Machine-learning estimates, not calculations

ML-HSE predicts that a Sn–Si defect pair (Sn_C–Si_C) in cubic diamond (carbon) has a binding energy (positive if they attract) (between neutral defects) of -3.18 eV.

estimated HSE gives Be on Hf's site next to C on Hf's site in HfO2 (Pca21) a binding energy (positive if they attract) (Be_Hf(-2) + C_Hf(0) → Be_Hf–C_Hf(-2)) of 0.82 eV.